Compound; Symmetry; Theory; Vibrational free energy (50 K) [meV/atom]
Ba4PbO5; I4, #79; ML-r2SCAN meta-GGA; 30.8
La2Mo2O9; P1, #1; ML-r2SCAN meta-GGA; 65.8
Lu2TiO5; Pnma; ML-r2SCAN meta-GGA; 65.2
La2Mg3Cd3Cu7Te3Se13; Cm, #8; ML-r2SCAN+rVV10; 24.6
BaLa6Mg6F2; P3m1, #156; ML-r2SCAN meta-GGA; 23.7
Cs7SiP5; P-3, #147; ML-r2SCAN meta-GGA; 22.4
barite-type KClO4; -; ML-r2SCAN meta-GGA; 82.4
Ba2B10O17; P-1; ML-r2SCAN meta-GGA; 120.9
Ga2TiO2; Cm, #8; ML-r2SCAN meta-GGA; 51.8
In5Se5Cl; Pmn21; ML-r2SCAN meta-GGA; 20.2
Sr4ZnCdSe6; Pnma; ML-r2SCAN meta-GGA; 20.9
LiZn2InTe4; I-42m; ML-r2SCAN+rVV10; 24.7
Zn3Ni13Rh7; I4mm, #107; ML-r2SCAN meta-GGA; 33.7
Sr2AgSnO4; P4/mmm; ML-r2SCAN meta-GGA; 43.8
HfSi3; Pm-3m, #221; ML-r2SCAN meta-GGA; 40.9
Cu2InGaTe4; I-42m; ML-r2SCAN+rVV10; 22.0
Sr5SeS4; Immm, #71; ML-r2SCAN+rVV10; 28.1
MnZn2Ga2P4; P-42_1m, #113; ML-r2SCAN+rVV10; 40.4
MgSiO3; Cmme, #67; ML-r2SCAN meta-GGA; 91.9
In3Sn; P6_3/mmc, #194; ML-r2SCAN meta-GGA; 10.2
RhSi3P3; P1; ML-r2SCAN meta-GGA; 59.2
RhGe; P2_13, #198; ML-r2SCAN meta-GGA; 30.9
Tl5S5Br; Pmn21; ML-r2SCAN meta-GGA; 21.2
Mn3N; Pnma, #62; ML-r2SCAN meta-GGA; 47.6
As2P3Br5O10F30; C2; ML-r2SCAN+rVV10; 68.9
AgZn2FeO4; I-42m, #121; ML-r2SCAN meta-GGA; 55.0
Ti6Si2B9; Cmmm, #65; ML-r2SCAN meta-GGA; 89.2
KRb3WSe3O2; C2/m, #12; ML-r2SCAN+rVV10; 31.0
Pb2(BO3)F; P6_3/m, #176; ML-r2SCAN meta-GGA; 67.6
Sc14GeRh; Cmcm; ML-r2SCAN meta-GGA; 29.4
Mg4Zr3O10; Pbca, #61; ML-r2SCAN meta-GGA; 68.5
KAlSe2; P4_2/nmc, #137; ML-r2SCAN+rVV10; 31.3